Values estimated by a neural network for materials that may not exist (not first-principles results)

ML-DFT (r2SCAN) gives ZrAs<sub>2</sub>O<sub>7</sub> (#4) (temperature: 300) an isotopically pure average lattice thermal conductivity at 300 K (r2SCAN, BTE) of 1.60 W m⁻¹ K⁻¹.
ML-DFT (r2SCAN) predicts that Cd<sub>2</sub>MgO<sub>3</sub> (#44) (for T = 300 K) has an isotopically pure κ<sub>ph</sub> of 13.3 W m⁻¹ K⁻¹.